Task: estimate the ML-r2SCAN+rVV10 result for amorphous Te45In28Ga27 (remark: a learned potential made the glass).
Answer: ρ 5.7 g/cm³

Task: estimate the ML-DFT-r2SCAN result for amorphous Fe80B13W7 (remark: a learned potential made the glass).
Answer: ρ 8.6 g/cm³

Task: estimate the ML-r2SCAN+rVV10 result for amorphous Si0.8Ba0.2O1.45N0.24 (remark: a learned potential made the glass).
Answer: ρ 3.2 g/cm³

Task: estimate the ML-r2SCAN+rVV10 result for amorphous SnO2-ZnO-In2O3-ZrO2 (molar ratio 54.8:25.8:7.5:11.8) (remark: a learned potential made the glass).
Answer: ρ 6.3 g/cm³